Surrogate-model predictions

[ML-HSE06] bulk 2H-MoS2, nearest-neighbour configuration of the N-on-S substitution and a vacancy on the S sublattice (remark: shallow levels aren't counted): ε(0/-1) − E_V = 0.62 eV
[ML-estimated HSE06] monoclinic HfO2 (P21/c), Sr substituting for Hf beside a Fe atom occupying a Hf site (remark: shallow levels aren't counted): ε(0/-1) referenced to the valence band edge = 1 eV
[ML-HSE06] zinc-blende InP, P on In's site next to Y on In's site (remark: shallow levels aren't counted): thermodynamic charge transition level (+1/0) from the valence band = 1.01 eV
[estimated HSE06] α-GaN, H_i interstitial next to a Mn interstitial (remark: shallow levels aren't counted): ε(+1/0) referenced to the valence band edge = 2.71 eV
[estimated HSE06] β-Ga2O3, Mg on Ga's site next to Sr on Ga's site (remark: shallow levels aren't counted): (+1/0) level measured from the valence band maximum = 0.7 eV
[estimated HSE06] germanium, Ga_Ge substitutional defect directly beside one O atom in place of a host Ge atom (remark: shallow levels aren't counted): transition level above valence band (0/-1) = 0.57 eV
[ML-HSE06] zinc-blende GaAs (F-43m), Ga on the As site paired with Ge at a Ga site (remark: shallow levels aren't counted): transition level above valence band (0/-1) = 0.39 eV
[ML-estimated HSE06] 2H-WSe2, C_Se substitutional defect in the first coordination shell of the Ca-on-W substitution (remark: shallow levels aren't counted): location of ε(-1/-2) above the valence band edge = 0.86 eV